Machine-learning estimates, not calculations

Within ML-estimated r2SCAN+rVV10, Pt (111) on an Al-terminated Nb2AlC (0001) substrate (remark: this method has passed no lab check, and failed one on pairs that react) is found to have an interface separation energy of 5.2 J/m^2.
Within ML-estimated r2SCAN+rVV10, hexagonal InGaO3 (0001) covered by tetragonal YPO4 (110) is found to have a work of separation per unit area of 0.8 J/m^2.
Within ML-estimated r2SCAN+rVV10, P-31c Ti6O(0001) on Pm-3m PdCu3(100) is found to have a work of separation per unit area of 4.7 J/m^2.
C15 PrMg2 (111) covered by WC-type ZrTe (10-11) was studied in ML-estimated r2SCAN+rVV10, where its work of separation per unit area equals 1.9 J/m^2.
rhombohedral RbErO2 (10-14) covered by tetragonal Zr5Te4 (100) was studied in ML-estimated r2SCAN+rVV10 (remark: this method failed a lab check: work of separation), where its work of separation per unit area equals 0.5 J/m^2.
Pm-3m Ti3AlN(100) on Fm-3m Th(111) was studied in ML-estimated r2SCAN+rVV10, where its work of separation per unit area equals 2.5 J/m^2.
Within ML-estimated r2SCAN+rVV10, trirutile MgSb2O6 (001) covered by cubic CaS (100) is found to have a work of separation per unit area of 1.2 J/m^2.
Within ML-estimated r2SCAN+rVV10, hexagonal Li3As (0001) covered by β-Mo2N (100) (remark: this method failed a lab check: work of separation) is found to have a work of separation per unit area of 1.4 J/m^2.
Within ML-estimated r2SCAN+rVV10, AgMg (110) on a B-terminated MgB2 (0001) substrate (remark: this method has passed no lab check, and failed one on pairs that react) is found to have an interface separation energy of 3.3 J/m^2.
monoclinic Y2SiO5 (20-1) covered by bcc K (110) was studied in ML-estimated r2SCAN+rVV10 (remark: this method failed a lab check: work of separation), where its work of separation per unit area equals 0.5 J/m^2.
Cmc21 K2S3(010) on Fm-3m PrN(100) was studied in ML-estimated r2SCAN+rVV10, where its work of separation per unit area equals 0.9 J/m^2.
Within ML-estimated r2SCAN+rVV10, Pm-3m VRh3(110) on Pn-3m Ag2O(110) (remark: this method failed a lab check: work of separation) is found to have a work of separation per unit area of 4.1 J/m^2.
Within ML-estimated r2SCAN+rVV10, hexagonal CuScO2 (10-10) covered by cubic ZrRu (100) (remark: this method failed a lab check: work of separation) is found to have a work of separation per unit area of 2.5 J/m^2.
Within ML-estimated r2SCAN+rVV10, monoclinic NbSe3 (10-1) covered by cubic Ir (111) is found to have a work of separation per unit area of 1.3 J/m^2.
MAX-phase V2GaC (0001) covered by orthorhombic Co2Si (100) was studied in ML-estimated r2SCAN+rVV10, where its work of separation per unit area equals 5.3 J/m^2.
Within ML-estimated r2SCAN+rVV10, tetragonal Ti2N (110) covered by delafossite PtCoO2 (01-12) is found to have a work of separation per unit area of 4.5 J/m^2.